ML estimates for real and hypothetical materials (not calculations)

Crystal, Method, Remark, Result
"glassy Ta-N (27 at.% N, balance Ta)", ML-DFT-r2SCAN, a learned potential made the glass; the modulus is about 15% above a fully relaxed glass's, Young's modulus 216 GPa
β-Ga2O3/β-AlGaO3 (substrate: β-Al1.25In0.25Ga0.5O3(−201)), an ML model of a dielectric-dependent hybrid with spin–orbit coupling, this method failed a lab check, electron barrier from the first layer into the second 0.86 eV